At the ML-HSE06 level, orthorhombic Mg2MoO4 (Fdd2, orthorhombic) shows an optical dielectric constant of 4.24.
At the ML-r2SCAN and r2SCAN+rVV10 level, trigonal Ag4Br12Sn3Zn (P-3, trigonal) shows an optical dielectric constant of 5.03.
According to ML-r2SCAN and r2SCAN+rVV10, monoclinic F2NiO6 (C2/m, monoclinic) has an optical dielectric constant of 2.99.
According to ML-HSE06, monoclinic CuO6RuTa (Pc, monoclinic) has an optical dielectric constant of 8.1.